Estimates for ideal, clean interfaces

[estimated r2SCAN+rVV10] Fm-3m InTe(110) on Fm-3m ThSe(100): interfacial work of separation = 1.16 J m⁻²
[estimated r2SCAN+rVV10] film of titanium carbide (100) [Fm-3m] on bismuth oxytelluride (101) [I4/mmm] (remark: this method failed a lab check: work of separation): interfacial work of separation = 0.66 J m⁻²
[estimated r2SCAN+rVV10] film of trimolybdenum silicide (110) [Pm-3n] on titanium(0001) [P6_3/mmc]: interfacial work of separation = 5.22 J m⁻²
[estimated r2SCAN+rVV10] film of niobium diboride (0001) [P6/mmm] on TiIr3(100) [Pm-3m]: interfacial work of separation = 6.79 J m⁻²
[estimated r2SCAN+rVV10] film of scandium monogermanide (001) [Cmcm] on YbIn(100) [Pm-3m]: interfacial work of separation = 1.89 J m⁻²
[estimated r2SCAN+rVV10] C2/c Cu6Sn5(100) on R-3m HgIn(01-12): interfacial work of separation = 1.37 J m⁻²
[estimated r2SCAN+rVV10] C49-type hafnium disilicide (101)/cerium(111) interface (remark: this method has passed no lab check, and failed one on pairs that react): interfacial work of separation = 2.88 J m⁻²
[estimated r2SCAN+rVV10] Pnma PdGe(011) on I4/mcm W2B(101): interfacial work of separation = 3.54 J m⁻²
[estimated r2SCAN+rVV10] film of iron monoboride (110) [Pnma] on tantalum(110) [Im-3m]: interfacial work of separation = 4.27 J m⁻²
[estimated r2SCAN+rVV10] film of indium(101) [I4/mmm] on NbGa3(112) [I4/mmm]: interfacial work of separation = 1.55 J m⁻²
[estimated r2SCAN+rVV10] Fm-3m CoSi2(110) on Fm-3m ScB12(100): interfacial work of separation = 3.18 J m⁻²
[estimated r2SCAN+rVV10] spinel-type zinc gallate (001)/nickel(111) interface (remark: this method failed a lab check: a work of adhesion's change between two substrates): interfacial work of separation = 1.67 J m⁻²
[estimated r2SCAN+rVV10] film of Ti3AlC(100) [Pm-3m] on trinickel silicide (110) [Pm-3m]: interfacial work of separation = 4.61 J m⁻²
[estimated r2SCAN+rVV10] film of PdCu3(100) [Pm-3m] on palladium diarsenide (100) [Pa-3]: interfacial work of separation = 2.5 J m⁻²
[estimated r2SCAN+rVV10] film of HfMo2(100) [Fd-3m] on beryllium diphosphide (110) [C2/c] (remark: this method failed a lab check: work of separation): interfacial work of separation = 3.59 J m⁻²
[estimated r2SCAN+rVV10] film of silver aluminum telluride (110) [I-42d] on ZrCoBi(110) [F-43m]: interfacial work of separation = 1.67 J m⁻²
[estimated r2SCAN+rVV10] film of LaCu2(0001) [P6/mmm] on niobium-germanium(111) [Pm-3n]: interfacial work of separation = 3.89 J m⁻²
[estimated r2SCAN+rVV10] film of zirconium monosilicide (001) [Cmcm] on erbium(10-10) [P6_3/mmc]: interfacial work of separation = 2.71 J m⁻²
[estimated r2SCAN+rVV10] MnP-type nickel germanide (111)/yttrium(0001) interface (remark: this method has passed no lab check, and failed one on pairs that react): interfacial work of separation = 3.14 J m⁻²
[estimated r2SCAN+rVV10] P63/mmc Zn(10-10) on I4/mmm Ba2ZnN2(110) (remark: this method failed a lab check: work of separation): interfacial work of separation = 1.23 J m⁻²
[estimated r2SCAN+rVV10] film of iron(II,III) oxide (100) [Fd-3m] on barium zincate (01-12) [P3_121] (remark: this method failed a lab check: work of separation): interfacial work of separation = 1.8 J m⁻²
[estimated r2SCAN+rVV10] film of strontium uranate (01-12) [R-3m] on CaIr2P2(0001) [P3_221]: interfacial work of separation = 1.19 J m⁻²
[estimated r2SCAN+rVV10] film of neodymium monoselenide (100) [Fm-3m] on copper indium oxide (11-20) [R-3m] (remark: this method failed a lab check: work of separation): interfacial work of separation = 1.96 J m⁻²
[estimated r2SCAN+rVV10] Pm-3m AuZn(100) on Pm-3m ScRh3(100): interfacial work of separation = 4.31 J m⁻²
[estimated r2SCAN+rVV10] film of titanium disilicide (010) [Cmcm] on cobalt aluminide (100) [Pm-3m]: interfacial work of separation = 5.59 J m⁻²
[estimated r2SCAN+rVV10] P6/mmm TaB2(10-11) on P-3m1 SrMg2As2(0001) (remark: this method failed a lab check: work of separation): interfacial work of separation = 1.22 J m⁻²
[estimated r2SCAN+rVV10] Pm-3m Pd3Sn(100) on Pm-3m LuMg(110): interfacial work of separation = 4.09 J m⁻²
[estimated r2SCAN+rVV10] Cmmm Nb5B6(010) on R-3m Ti8C5(01-15): interfacial work of separation = 4.62 J m⁻²
[estimated r2SCAN+rVV10] film of copper(111) [Fm-3m] on silver indium oxide (01-12) [R-3m] (remark: this method failed a lab check: work of separation): interfacial work of separation = 1.51 J m⁻²
[estimated r2SCAN+rVV10] P63/mmc BaAgSb(10-12) on P4/mmm K2PtCl4(111): interfacial work of separation = 0.57 J m⁻²
[estimated r2SCAN+rVV10] film of palladium(111) [Fm-3m] on Pt3Ge2(001) [Pnma]: interfacial work of separation = 2.84 J m⁻²
[estimated r2SCAN+rVV10] film of Ti5Se4(100) [I4/m] on Mo3Te4(10-11) [R-3]: interfacial work of separation = 0.68 J m⁻²